# Learned estimates of DFT results for materials that may not exist

formula & method & remark & work of separation [J/m2] \\
\hline
bilayer CrAgP2Se6 & ML-r2SCAN+rVV10 & this method failed a lab check & 0.26 \\